Estimated by a model fitted to DFT

La(111) on a N-terminated TaN(11−21) (ε-TaN structure) substrate by surrogate r2SCAN+rVV10 (remark: this method has passed no lab check, and failed one on pairs that react) → separation work 3.06 J/m2
Na(110) on a Na2O(110) (antifluorite type) substrate by surrogate r2SCAN+rVV10 (remark: this method failed a lab check: a work of adhesion's change between two substrates) → separation work 0.57 J/m2
P4/mmm MnPt(001) on I4/mcm Zr2Si(211) by surrogate r2SCAN+rVV10 → ideal work of separation (W_sep) 3.58 J/m2
Au(111) on a Sn-terminated SrSnO3(010) (orthorhombic perovskite type) substrate by surrogate r2SCAN+rVV10 (remark: this method failed a lab check: a work of adhesion's change between two substrates) → separation work 1.03 J/m2
orthorhombic ZrGe2(001) on top of cubic LuS(100) by surrogate r2SCAN+rVV10 → ideal work of separation (W_sep) 1.78 J/m2
NaCl-type ThGe(100) on top of tetragonal SnO2(100) by surrogate r2SCAN+rVV10 (remark: this method failed a lab check: work of separation) → ideal work of separation (W_sep) 1.86 J/m2
fcc Ac(111) on top of trigonal MgBr2(0001) by surrogate r2SCAN+rVV10 (remark: this method failed a lab check: work of separation) → ideal work of separation (W_sep) 0.42 J/m2
tetragonal Mo3B2(110) on top of tetragonal FePt(101) by surrogate r2SCAN+rVV10 → ideal work of separation (W_sep) 4.81 J/m2
monoclinic Nb2Se3(10-1) on top of tetragonal Bi2O2Se(103) by surrogate r2SCAN+rVV10 (remark: this method failed a lab check: work of separation) → ideal work of separation (W_sep) 0.54 J/m2
orthorhombic Zn2SnO4(100) [spinel (110)] on top of cubic BeS(110) by surrogate r2SCAN+rVV10 → ideal work of separation (W_sep) 1.47 J/m2
tetragonal ZnCN2(110) on top of rhombohedral RbTmO2(10-14) by surrogate r2SCAN+rVV10 → ideal work of separation (W_sep) 0.67 J/m2
cubic Fe4N(111) on top of tetragonal TiAl3(001) by surrogate r2SCAN+rVV10 → ideal work of separation (W_sep) 4.07 J/m2
fcc Cu(100) on top of rock-salt PaAs(100) by surrogate r2SCAN+rVV10 → ideal work of separation (W_sep) 2.37 J/m2
Pc Ag2ZnSiS4(010) on P4/nmm PrOI(001) by surrogate r2SCAN+rVV10 → ideal work of separation (W_sep) 0.25 J/m2
L12 VRh3(111) on top of B2 TbMg(100) by surrogate r2SCAN+rVV10 → ideal work of separation (W_sep) 3.5 J/m2
tetragonal W5Si3(101) on top of cubic Ir(111) by surrogate r2SCAN+rVV10 → ideal work of separation (W_sep) 5.28 J/m2
Au(001) on a KCl(001) (rock salt type) substrate by surrogate r2SCAN+rVV10 (remark: this method failed a lab check: a work of adhesion's change between two substrates) → separation work 0.42 J/m2
hexagonal Co(0001) on top of L12 ScRh3(100) by surrogate r2SCAN+rVV10 → ideal work of separation (W_sep) 4.15 J/m2
Pb(111) on Al-ended V2AlC(0001) (211 MAX structure) by surrogate r2SCAN+rVV10 (remark: this method has passed no lab check, and failed one on pairs that react) → separation work 1.39 J/m2
cubic Fe(110) on top of cubic KHgF3(100) by surrogate r2SCAN+rVV10 (remark: this method failed a lab check: work of separation) → ideal work of separation (W_sep) 2.49 J/m2
cubic CoAl(111) on top of TiSi2(010) [Cmcm] by surrogate r2SCAN+rVV10 → ideal work of separation (W_sep) 4.92 J/m2
P4/nmm Bi2OS2(001) on Pm-3m LaAlO3(110) by surrogate r2SCAN+rVV10 → ideal work of separation (W_sep) 0.56 J/m2
cubic LaSb(100) on top of hexagonal Ti2InN(10-10) by surrogate r2SCAN+rVV10 → ideal work of separation (W_sep) 1.13 J/m2
Pnma P2O5(100) on I4/mmm Ba2HfS4(001) by surrogate r2SCAN+rVV10 → ideal work of separation (W_sep) 0.34 J/m2